Machine-learning estimates, not calculations

[ML-HSE06] θ-Al2O3, substitutional As on the O sublattice paired with F on the O site: binding energy (positive if they attract) (Fermi level at the conduction band's bottom) = 0.8 eV
[ML-estimated HSE06] diamond cubic Si [Fd-3m], nearest-neighbour configuration of one Co atom in an interstitial position and Au substituting for Si: binding energy (positive if they attract) (Au_Si(-1) + Co_i(+1) → Au_Si–Co_i(0)) = 1.04 eV
[surrogate HSE06] Hf0.5Zr0.5O2 in hafnia's polar orthorhombic form, with Hf and Zr in alternate (001) planes, complex of a Be atom occupying a Zr site and Y on the Hf site: binding energy (positive if they attract) (Be_Zr(0) + Y_Hf(-1) → Be_Zr–Y_Hf(-1)) = 1 eV
[estimated HSE06] zinc-blende GaAs [F-43m], S_As-Cu_i complex: binding energy (positive if they attract) (between neutral defects) = 0.66 eV
[ML-predicted HSE06] rhombohedral LaAlO3, complex of substitutional lanthanum on the aluminum sublattice and molybdenum in place of one lanthanum atom: pair binding energy for a Fermi level at mid-gap = 0.54 eV
[ML-estimated HSE06] rutile TiO2, I-on-O substitution and the Br-on-O substitution side by side: binding energy in the neutral charge state = -0.02 eV
[ML-predicted HSE06] monoclinic ZrO2, Mo_Zr-Ti_Zr complex: binding energy (attraction positive) for Mo_Zr(+2) + Ti_Zr(0) → Mo_Zr–Ti_Zr(+2) = 0.21 eV
[surrogate HSE06] monoclinic HfO2, As_Hf-I_O complex: binding energy for E_F pinned at the conduction band's bottom = 1.58 eV